Learned estimates of DFT results (not first-principles results):

* Cu3ScSe3 in #148, Cu-on-Se antisite defect: ML-HSE (remark: further charges may be stable) transition level above valence band (+1/0) 0.8 eV
* CdAlAsSe in #160, Ho replacing Cd: ML-HSE (remark: further charges may be stable; 4f levels left out) transition level above valence band (+1/0) 2.0 eV
* Rb12AlGe4NbS18 in #8, Ge vacancy: ML-DD-RSH-CAM (remark: further charges may be stable) transition level above valence band (+1/0) 1.7 eV
* Sr6Y2Ga4O15 in C2, La on Sr's site: ML-DD-RSH-CAM (remark: further charges may be stable) transition level above valence band (+1/0) 6.5 eV
* Cs2GeF6 in #164, Ga replacing Ge: ML-HSE (remark: further charges may be stable) transition level above valence band (+1/0) 1.0 eV
* NaLi3TiO4 in #88, Ti vacancy: ML-HSE (remark: further charges may be stable) transition level above valence band (+1/0) 2.1 eV
* Zn2Si2SbP3 in C2, Si on Zn's site: ML-r2SCAN with HSE06 band edges (remark: further charges may be stable) transition level above valence band (+1/0) 1.3 eV
* KNb3O8 in #63, H interstitial defect: ML-DD-RSH-CAM (remark: further charges may be stable) transition level above valence band (+1/0) 4.9 eV
* CaZn2(AsO4)2 in #14, As vacancy: ML-HSE (remark: further charges may be stable) transition level above valence band (+1/0) 2.3 eV
* MgBi2 in #15, Bi vacancy: ML-DD-RSH-CAM (remark: further charges may be stable) transition level above valence band (+1/0) 0.5 eV
* MgTi4O9 in #12, F replacing O: ML-DD-RSH-CAM (remark: further charges may be stable) transition level above valence band (+1/0) 4.4 eV
* Al2GeO4F2 in Pnma, Cl on O's site: ML-HSE (remark: further charges may be stable) transition level above valence band (+1/0) 4.8 eV
* Mg2Si in Fm-3m, Fe on Mg's site: ML-r2SCAN with HSE06 band edges (remark: further charges may be stable) transition level above valence band (+1/0) 0.2 eV
* IO2 in #15, H interstitial defect: ML-r2SCAN+rVV10 with HSE06 band edges (remark: further charges may be stable) transition level above valence band (+1/0) 1.8 eV
* ScIn2Ga3As6 in #62, As-on-In antisite defect: ML-r2SCAN with HSE06 band edges (remark: further charges may be stable) transition level above valence band (+1/0) 0.5 eV
* CeMo2O8 in #163, Y replacing Ce: ML-HSE (remark: further charges may be stable) transition level above valence band (+1/0) 0.9 eV
* Ca4Ta2O9 in #14, W replacing Ta: ML-HSE (remark: further charges may be stable) transition level above valence band (+1/0) 4.1 eV
* PtS in #131, Li interstitial defect: ML-HSE (remark: further charges may be stable) transition level above valence band (+1/0) 1.6 eV
* AgIn5Te8 in #111, Te vacancy: ML-r2SCAN+rVV10 with HSE06 band edges (remark: further charges may be stable) transition level above valence band (+1/0) 0.2 eV
* Al2GeTe in #122, Te-on-Ge antisite defect: ML-r2SCAN+rVV10 with HSE06 band edges (remark: further charges may be stable) transition level above valence band (+1/0) 1.5 eV
* DySF in #129, S vacancy: ML-HSE (remark: further charges may be stable; 4f levels left out) transition level above valence band (+1/0) 2.2 eV
* Al6Ge5 in #167, Sb replacing Ge: ML-r2SCAN with HSE06 band edges (remark: further charges may be stable) transition level above valence band (+1/0) 0.8 eV
* Al6CON4 in #4, O vacancy: ML-HSE (remark: further charges may be stable) transition level above valence band (+1/0) 1.9 eV
* BaPd2S4 in #11, N replacing S: ML-r2SCAN with HSE06 band edges (remark: further charges may be stable) transition level above valence band (+1/0) 0.5 eV
* ordered Sn0.25Ge0.75O2 in #71, H interstitial defect: ML-DD-RSH-CAM (remark: further charges may be stable) transition level above valence band (+1/0) 4.6 eV
* ZnSiAs2 in #122, P replacing Si: ML-DD-RSH-CAM (remark: further charges may be stable) transition level above valence band (+1/0) 1.4 eV
* Bi6SeO12 in R-3, interstitial O: ML-HSE (remark: further charges may be stable) transition level above valence band (+1/0) 0.8 eV
* Ba2BiInS5 in #36, Sn replacing In: ML-r2SCAN+rVV10 with HSE06 band edges (remark: further charges may be stable) transition level above valence band (+1/0) 1.7 eV
* HgGa4P4S in #160, S-on-P antisite defect: ML-r2SCAN+rVV10 with HSE06 band edges (remark: further charges may be stable) transition level above valence band (+1/0) 1.9 eV
* Rb3VO3S in #11, vanadium vacancy: ML-HSE (remark: further charges may be stable) transition level above valence band (+1/0) 3.0 eV
* CdO in F-43m, interstitial O: ML-HSE (remark: further charges may be stable) transition level above valence band (+1/0) 0.6 eV
* ordered Mg0.75Zn0.25O in #123, F replacing O: ML-r2SCAN with HSE06 band edges (remark: further charges may be stable) transition level above valence band (+1/0) 4.5 eV